Estimates from a network trained on simulations for known or invented materials.

At the ML-hybrid DFT (HSE06) level, the point defect Co_Ca in tetragonal calcium selenate (CaSeO4) (space group I4_1/a) (remark: further charges may be stable) shows a charge-state transition level (+1/0) referenced to the VBM of 0.90 eV.
At the ML-r2SCAN with HSE06 band edges level, the point defect Ba_Au in hexagonal silver gold indium bromide AgAuIn2Br4 (space group P-6m2) (remark: further charges may be stable) shows a charge-state transition level (+1/0) referenced to the VBM of 1.59 eV.
At the ML-r2SCAN with HSE06 band edges level, the point defect Te_F in hexagonal yttrium(III) fluoride (YF3) (space group P6_3/m) (remark: further charges may be stable) shows a charge-state transition level (+1/0) referenced to the VBM of 4.33 eV.
According to ML-r2SCAN with HSE06 band edges, the point defect Sn_Ga in monoclinic Sb7GaO12 (space group C2/c) (remark: further charges may be stable) has a charge-state transition level (+1/0) referenced to the VBM of 2.67 eV.
At the ML-hybrid DFT (HSE06) level, interstitial N in Ba2AsN3 (space group Cmce) (remark: further charges may be stable) shows a charge-state transition level (+1/0) referenced to the VBM of 0.99 eV.
At the ML-hybrid DFT (HSE06) level, In on Sn's site in ScSnNbO6 (space group P42nm) (remark: further charges may be stable) shows a charge-state transition level (+1/0) referenced to the VBM of 0.25 eV.
According to ML-hybrid DFT (HSE06), the point defect Li_i in orthorhombic sodium potassium oxide Na3KO2 (space group Ibam) (remark: further charges may be stable) has a charge-state transition level (+1/0) referenced to the VBM of 3.47 eV.
At the ML-hybrid DFT (HSE06) level, the point defect V_S in orthorhombic zirconium zinc sulfide ZrZnS3 (space group Pnma) (remark: further charges may be stable) shows a charge-state transition level (+1/0) referenced to the VBM of 1.77 eV.
At the ML-r2SCAN+rVV10 with HSE06 band edges level, the point defect V_Zn in rhombohedral zinc thallium sulfide ZnTl2S4 (space group R-3m) (remark: further charges may be stable) shows a charge-state transition level (+1/0) referenced to the VBM of 0.67 eV.
At the ML-r2SCAN with HSE06 band edges level, the point defect N_O in tetragonal beta-bismuth sesquioxide (remark: further charges may be stable) shows a charge-state transition level (+1/0) referenced to the VBM of 0.87 eV.
At the ML-r2SCAN with HSE06 band edges level, Co on Zn's site in ZnSe (space group P63mc) (remark: further charges may be stable) shows a charge-state transition level (+1/0) referenced to the VBM of 0.04 eV.
At the ML-DD-RSH-CAM level, the point defect N_In in tetragonal indium aluminum nitride InAlN2 (space group I-42d) (remark: further charges may be stable) shows a charge-state transition level (+1/0) referenced to the VBM of 1.80 eV.